Crystal; Theory; Remark; Work of interfacial separation per unit area [J m⁻²]
Cu3Au(111) on Ta2O5(100) (B-type pentoxide structure); ML-r2SCAN+rVV10; this method failed a lab check; 0.77
Ba(110) on AlPO4(10−12) (berlinite structure); ML-r2SCAN+rVV10; this method failed a lab check; 1.20
WO3(001) (monoclinic tungsten trioxide structure) with a Mo(110) overlayer; ML-r2SCAN+rVV10; this method failed a lab check; 1.89
Sr-terminated SrHfO3(101) (orthorhombic perovskite structure) with a Sn(100) overlayer; ML-r2SCAN+rVV10; this method failed a lab check; 0.74
CoSi2(111) (fluorite structure) with a Bi(0001) overlayer; ML-r2SCAN+rVV10; this method failed a lab check; 0.97
Sc(0001) on IrSi(010) (MnP structure); ML-r2SCAN+rVV10; this method failed a lab check; 4.51
NaF(110) (rock salt structure) with an Au(111) overlayer; ML-r2SCAN+rVV10; this method failed a lab check; 0.51
Li2O(111) (antifluorite structure) with an Au(111) overlayer; ML-r2SCAN+rVV10; this method failed a lab check; 0.67
In2O3(0001) (corundum structure) with a Nb(110) overlayer; ML-r2SCAN+rVV10; this method failed a lab check; 2.59
TiO2-terminated SrTiO3(001) (cubic perovskite structure) with an Ag(001) overlayer; ML-r2SCAN+rVV10; this method failed a lab check; 0.90
Fe(110) on Sc2Si2O7(110) (thortveitite structure); ML-r2SCAN+rVV10; this method failed a lab check; 1.24
Y(0001) on RhSi(001) (FeSi structure); ML-r2SCAN+rVV10; this method failed a lab check; 3.54
Os(0001) on ZnO(10−10) (wurtzite structure); ML-r2SCAN+rVV10; this method failed a lab check; 1.87
HfC(001) (rock salt structure) with a Hf(0001) overlayer; ML-r2SCAN+rVV10; this method failed a lab check; 3.22
YSi(111) (CrB structure) with a Pd(111) overlayer; ML-r2SCAN+rVV10; this method failed a lab check; 3.89
Sn-terminated CaSnO3(010) (orthorhombic perovskite structure) with an Au(111) overlayer; ML-r2SCAN+rVV10; this method failed a lab check; 1.16
CuAu(101) on NaTaO3(001) (orthorhombic perovskite structure); ML-r2SCAN+rVV10; this method failed a lab check; 0.73
B-terminated MgB2(0001) (aluminium diboride structure) with a V(110) overlayer; ML-r2SCAN+rVV10; this method failed a lab check; 6.57
BeO(11−20) (wurtzite structure) with a Pd(001) overlayer; ML-r2SCAN+rVV10; this method failed a lab check; 0.91
TiB(210) (FeB structure) with a TiN(001) overlayer; ML-r2SCAN+rVV10; this method failed a lab check; 2.33
TiSi(210) (FeB structure) with a Ca(001) overlayer; ML-r2SCAN+rVV10; this method failed a lab check; 1.62
Sr(001) on Ti-ended Ti2SC(0001) (211 MAX structure); ML-r2SCAN+rVV10; this method failed a lab check; 1.80
Sc2Si2O7(110) (thortveitite structure) with a Pb(001) overlayer; ML-r2SCAN+rVV10; this method failed a lab check; 0.33
GaPO4(01−12) (berlinite structure) with a Ca(001) overlayer; ML-r2SCAN+rVV10; this method failed a lab check; 2.49
Ta(110) on Mo2C(101) (ζ-Fe2N structure); ML-r2SCAN+rVV10; this method failed a lab check; 4.95
VN(110) (rock salt structure) with a Cu(001) overlayer; ML-r2SCAN+rVV10; this method failed a lab check; 2.84
N-terminated TaN(0001) (tungsten carbide structure) with a Pt(001) overlayer; ML-r2SCAN+rVV10; this method failed a lab check; 3.11
Zn(0001) on LaOBr(001) (matlockite structure); ML-r2SCAN+rVV10; this method failed a lab check; 0.28
MgWO4(010) (wolframite structure) with an Al(111) overlayer; ML-r2SCAN+rVV10; this method failed a lab check; 0.63
YVO4(110) (zircon structure) with a Rh(001) overlayer; ML-r2SCAN+rVV10; this method failed a lab check; 1.26
Ni2Si(210) (Co2Si structure) with a Pt(001) overlayer; ML-r2SCAN+rVV10; this method failed a lab check; 4.40
TiAl-terminated Ti3AlN(111) (antiperovskite structure) with an Au(001) overlayer; ML-r2SCAN+rVV10; this method failed a lab check; 4.17